Estimates from a network trained on simulations for real and hypothetical materials (not first-principles results).

trigonal SrZnO2 (P3121), missing Zn atom, under the most favorable growth conditions for the defect
functional: ML-r²SCAN with HSE06 band edges
remark: further charges may be stable
midgap formation energy: 2.02 eV

a-B0.5Si0.5O1.085N0.443
functional: ML-r²SCAN+rVV10
remark: a learned potential made the glass
per-atom formation energy: -2.16 eV/atom

a-ZrO2 covered by largely disordered AuLa
functional: ML-r²SCAN
remark: a learned potential made the glass; this method failed a lab check
effective work function: 3.54 eV

tetragonal CuCd2GaSe4 (I-42m), neutral missing Se atom, in the selenium-rich limit
functional: ML-r²SCAN+rVV10
ΔE_f: 2.73 eV

monoclinic Sc6As3PtSe2 (C2/m)
functional: ML-r²SCAN
plasma energy ħω_p: 2.62 eV

amorphous 37Ga2O3–63ZrO2 (mol%)
functional: ML-r²SCAN+rVV10
remark: a learned potential made the glass
E-modulus: 125 GPa

amorphous 59.1SiO2–25.8B2O3–15.1GeO2 (mol%)
functional: ML-r²SCAN+rVV10
remark: a learned potential made the glass
per-atom formation energy: -2.64 eV/atom

monoclinic Ti4V2O13 (C2/c)
functional: ML-r²SCAN
valence-band hole effective mass: 3.5 m_e

monolayer antimonene on NiSi2(111)
functional: ML-r²SCAN+rVV10
unrelaxed separation energy per unit area: 0.79 J/m²

bilayer TlGeAsO3F(OH)
functional: ML-r²SCAN+rVV10
remark: this method failed a lab check
work of separation: 0.357 J/m²

InSiTe3(0001) contacted by Hf(0001)
functional: ML-r²SCAN+rVV10 with HSE06 band edges
remark: this method failed a lab check
n-SBH: 0.11 eV

trigonal Mg4Zn9Co40Ni (P31), (10-10)-oriented surface
functional: ML-r²SCAN
ΔE_C* (r2SCAN): 2.07 eV

tetragonal SrHo2PtO5 (P4/mbm)
functional: ML-r²SCAN
remark: without LO-TO splitting
highest phonon wavenumber at q = 0 (without LO–TO splitting): 756 cm⁻¹

a-Ge35Ga22As31Te12
functional: ML-r²SCAN+D3
remark: a learned potential made the glass
ΔE_form: -0.13 eV/atom

Sc8MgY2 (C2/m)
functional: ML-r²SCAN
E_f: 0.07 eV/atom

amorphous SiO2/HfO2 with an oxide layer of 75% Rb and 25% Ta
functional: ML-r²SCAN
remark: a learned potential made the glass; this method failed a lab check; the HfO2 is largely crystalline
change in threshold voltage: -1.589 V

β-Al0.75Ga1.25O3/β-AlGaO3 on β-AlIn0.25Ga0.75O3(010)
functional: an ML model of a dielectric-dependent hybrid with spin–orbit coupling
remark: this method failed a lab check
E_c(β-AlGaO3) - E_c(β-Al0.75Ga1.25O3): 0.32 eV

Pt2Se (P43212), (102) surface
functional: ML-r²SCAN
surface formation energy: 0.82 J/m²

O17H10BrF4P3 (P-1)
functional: ML-r²SCAN+rVV10
valence-band hole effective mass: 24.2 m_e

tetragonal Ba3Ge2Ta (P4/mmm)
functional: ML-r²SCAN
E_f: -0.31 eV/atom

a-ZrO2 covered by crystalline Al3Ta, interfacial oxygen 4.5 nm⁻²
functional: ML-r²SCAN
remark: a learned potential made the glass; this method failed a lab check
effective work function: 3.65 eV

CdZnS2 (Pmc21)
functional: ML-r²SCAN+rVV10
low-frequency dielectric constant: 8.7

triclinic C10H11BrN3O3Re (P-1)
functional: ML-HSE06
predicted E_gap: 3.55 eV

orthorhombic Ta2Te3Se8 (Fmm2)
functional: ML-r²SCAN
average LTC at 300 K excluding isotope scattering, from r2SCAN Boltzmann transport calculations: 1.57 W/m-K